Learned estimates of DFT results for real and hypothetical materials (not simulated directly).

amorphous B56Nb44 oxide; ML-r²SCAN with HSE06's shift (remark: a learned potential made the glass; this method failed a lab check); predicted optical band gap (Tauc) 4.4 eV
amorphous Ta<sub>11.9</sub>Ti<sub>10</sub>Hf<sub>5</sub>Ge<sub>4.4</sub>O<sub>68.7</sub>; ML-r²SCAN with HSE06's shift (remark: a learned potential made the glass; this method failed a lab check); predicted optical band gap (Tauc) 4.4 eV
amorphous CaGeSe (atomic ratio Ca:Ge:Se = 4:20:76); ML-r²SCAN with HSE06's shift (remark: a learned potential made the glass; this method failed a lab check); predicted optical band gap (Tauc) 1.8 eV
amorphous Si<sub>29.9</sub>Nb<sub>3</sub>O<sub>67.2</sub>; ML-r²SCAN with HSE06's shift (remark: a learned potential made the glass; this method failed a lab check); predicted optical band gap (Tauc) 5.3 eV
amorphous La79Se21 oxide; ML-r²SCAN with HSE06's shift (remark: a learned potential made the glass; this method failed a lab check); predicted optical band gap (Tauc) 4.4 eV
amorphous Al48Mo28Zr24 oxide; ML-r²SCAN with HSE06's shift (remark: a learned potential made the glass; this method failed a lab check); predicted optical band gap (Tauc) 4.0 eV
amorphous Ga29Ge14Se57; ML-r²SCAN with HSE06's shift (remark: a learned potential made the glass; this method failed a lab check); predicted optical band gap (Tauc) 1.6 eV
amorphous In44Sn9Se24Te23; ML-r²SCAN with HSE06's shift (remark: a learned potential made the glass; this method failed a lab check); predicted optical band gap (Tauc) 0.5 eV
amorphous Si<sub>14.7</sub>Hf<sub>10.3</sub>Ti<sub>8.3</sub>O<sub>66.7</sub>; ML-r²SCAN with HSE06's shift (remark: a learned potential made the glass; this method failed a lab check); predicted optical band gap (Tauc) 4.5 eV
amorphous Al<sub>15.5</sub>Ta<sub>15.5</sub>Bi<sub>2.7</sub>O<sub>66.2</sub>; ML-r²SCAN with HSE06's shift (remark: a learned potential made the glass; this method failed a lab check); predicted optical band gap (Tauc) 4.7 eV
amorphous PbTeS (atomic ratio Pb:Te:S = 6:41:53); ML-r²SCAN with HSE06's shift (remark: a learned potential made the glass; this method failed a lab check); predicted optical band gap (Tauc) 0.8 eV
amorphous Hf<sub>21.2</sub>Nb<sub>10.4</sub>O<sub>68.4</sub>; ML-r²SCAN with HSE06's shift (remark: a learned potential made the glass; this method failed a lab check); predicted optical band gap (Tauc) 4.3 eV